{"compound": "CaCdTe2", "space_group": "R-3m, #166", "method": "ML-DD-r²SCANH with spin-orbit coupling", "minimum direct energy gap less the fundamental gap with the dielectric-dependent hybrid DD-r²SCANH [eV]": 0.541}
{"compound": "MnNiCoSi", "space_group": "F-43m, #216", "method": "ML-DFT (r2SCAN)", "maximum phonon wavenumber [cm⁻¹]": 352}
{"compound": "Sr2VTiO6", "space_group": "I4/m", "method": "ML-r²SCAN+U", "Curie-Weiss temperature θ_CW [K]": -27}
{"compound": "Na4MgSi2Se6", "space_group": "C2, #5", "method": "ML-r²SCAN shifted to the HSE06 gap", "birefringence in the long-wavelength limit": 0.111}